Task: estimate the ML-DFT (r2SCAN) result for Na2Ga3P5F30 [P21].
Answer: incompressibility K 14 GPa

Task: estimate the ML-r²SCAN+rVV10 result for Ag2GaGeTe4 [I-4].
Answer: incompressibility K 45 GPa

Task: estimate the ML-DFT (r2SCAN) result for Y2Nb5V6N5 [Cmcm].
Answer: incompressibility K 193 GPa

Q: What does ML-DFT (r2SCAN) give for Sb6Ge2C [Fm-3m]?
A: The incompressibility K is 57 GPa.

Q: What does ML-DFT (r2SCAN) give for BaCa4Al5 [P4/mmm]?
A: The incompressibility K is 35 GPa.

Task: estimate the ML-DFT (r2SCAN) result for NiNb4S8 [P63/mmc].
Answer: incompressibility K 76 GPa

Q: What does ML-DFT (r2SCAN) give for LaCaPt2 [P-6m2]?
A: The incompressibility K is 77 GPa.

Task: estimate the ML-DFT (r2SCAN) result for HfAlGe2As2 [I4mm].
Answer: incompressibility K 96 GPa

Q: What does ML-DFT (r2SCAN) give for EuNi5 [P6/mmm]?
A: The incompressibility K is 139 GPa.

Q: What does ML-DFT (r2SCAN) give for Hf24MgZn4Bi7 [P63/mmc]?
A: The incompressibility K is 113 GPa.

Q: What does ML-DFT (r2SCAN) give for Zr3Nb8MoS16 [C2/m]?
A: The incompressibility K is 98 GPa.

Q: What does ML-DFT (r2SCAN) give for YIrSiH2 [P63/mmc]?
A: The incompressibility K is 129 GPa.